Machine-learning estimates, not calculations

monoclinic HfO2 (P21/c), W on Hf's site next to interstitial vanadium (V, which isn't a vacancy)
functional: estimated HSE06
remark: shallow levels aren't counted
(3+/2+) CTL above the VBM: 2.78 eV